Within ML-r2SCAN, TcRb₃O₃ (space group Cmcm) is found to have an average electron effective mass of 12.4 m_e.
Within ML-HSE06, amorphous 46Al₂O₃·46.7MgO·7.3TiO₂ (remark: a learned potential made the glass) is found to have a predicted band gap including tail states of 4.70 eV.
Co4CuGa5 (space group P4/mmm) was studied in ML-r2SCAN, where its incompressibility equals 168 GPa.
Within ML-r²SCAN+rVV10 with HSE06 band edges, Im-3m Mo(110) on Fm-3m MgO(100) (remark: this method failed a lab check) is found to have an n-type barrier height of 3.03 eV.
K2SnAsH (space group P21/m) was studied in ML-r²SCAN+rVV10, where its mh equals 0.61 m_e.
amorphous 20.5In₂O₃·35.6SnO₂·16.4Ga₂O₃·27.4WO₃ was studied in ML-r²SCAN+rVV10 (remark: a learned potential made the glass), where its formation energy E_f equals -1.93 eV atom⁻¹.
Within ML-r2SCAN, cubic perovskite silver niobium oxide is found to have a clamped-ion dielectric permittivity ε(∞) of 6.90.
Ti₆₈Co₁₇Mo₆B₉ metallic glass was studied in ML-r2SCAN (remark: a learned potential made the glass), where its formation energy E_f equals -0.09 eV atom⁻¹.